# Approximate values from a learned model for possibly hypothetical materials

formula  method  remark  W_ad (capped at 2γ_metal) [J/m2]
Ir(001)/Ta-ended Ta2N(0001) interface  ML-r2SCAN+rVV10  this method failed a lab check  6.3
CuZn(110)/WB(110) interface  ML-r2SCAN+rVV10  this method failed a lab check  3.04
Y(0001)/N-ended tungsten carbide-structured TaN(0001) interface  ML-r2SCAN+rVV10  this method failed a lab check  2.32
Al3Sc(111)/Si-ended Mo5Si3(110) interface  ML-r2SCAN+rVV10  this method failed a lab check  2.54
Y(0001)/VSi-ended V3Si(001) interface  ML-r2SCAN+rVV10  this method failed a lab check  2.43
Ce(001)/MoB(112) interface  ML-r2SCAN+rVV10  this method failed a lab check  3.00
Ir(001)/MoO2(100) interface  ML-r2SCAN+rVV10  this method failed a lab check  2.43
Rh(111)/MoC(10−11) interface  ML-r2SCAN+rVV10  this method failed a lab check  4.73
Ce(001)/WSi-ended W5Si3(110) interface  ML-r2SCAN+rVV10  this method failed a lab check  2.95
Al(001)/graphite-structured C(0001) interface  ML-r2SCAN+rVV10  this method failed a lab check  0.315
Co(0001) on Sc-ended ScB2(11−21) (aluminium diboride structure)  ML-r2SCAN+rVV10  this method failed a lab check  2.95
Al3Sc(111)/MoSi2(110) interface  ML-r2SCAN+rVV10  this method failed a lab check  2.93
Ag(111)/CuAlO2(01−12) interface  ML-r2SCAN+rVV10  this method failed a lab check  0.86
Cr(110)/B-ended TiB2(0001) interface  ML-r2SCAN+rVV10  this method failed a lab check  5.6
Pb(111)/IrO2(100) interface  ML-r2SCAN+rVV10  this method failed a lab check  0.98
Ir(001) on Ni2Si(100) (Co2Si structure)  ML-r2SCAN+rVV10  this method failed a lab check  4.58
Bi(0001)/AlF3(01−12) interface  ML-r2SCAN+rVV10  this method failed a lab check  0.225
Ba(110)/ε-TaN-structured TaN(11−20) interface  ML-r2SCAN+rVV10  this method failed a lab check  0.78
Ga(010) on BN(0001) (layered boron nitride structure)  ML-r2SCAN+rVV10  this method failed a lab check  0.281
Sb(0001)/Ga-ended Ti2GaC(0001) interface  ML-r2SCAN+rVV10  this method failed a lab check  0.58
Ni(111)/NiSi2(111) interface  ML-r2SCAN+rVV10  this method failed a lab check  3.74
Fe(110) on NaTaO3(001) (orthorhombic perovskite structure)  ML-r2SCAN+rVV10  this method failed a lab check  1.62
Pb(001)/C-ended W2C(110) interface  ML-r2SCAN+rVV10  this method failed a lab check  0.94
Pb(111) on V-ended VB2(0001) (aluminium diboride structure)  ML-r2SCAN+rVV10  this method failed a lab check  0.94
CuAu(101)/NbC(110) interface  ML-r2SCAN+rVV10  this method failed a lab check  2.80
W(110)/LaAlO3(10−14) interface  ML-r2SCAN+rVV10  this method failed a lab check  1.87
W(110)/N-ended tungsten carbide-structured TaN(10−12) interface  ML-r2SCAN+rVV10  this method failed a lab check  3.72
Cu3Au(111)/rutile-structured SiO2(100) interface  ML-r2SCAN+rVV10  this method failed a lab check  0.358
Au(111) on La2O3(0001) (A-type sesquioxide structure)  ML-r2SCAN+rVV10  this method failed a lab check  0.77
Ag(111)/NbC(001) interface  ML-r2SCAN+rVV10  this method failed a lab check  1.66
Ir(111)/YOF(0001) interface  ML-r2SCAN+rVV10  this method failed a lab check  0.53
Pt(111)/VC(001) interface  ML-r2SCAN+rVV10  this method failed a lab check  3.01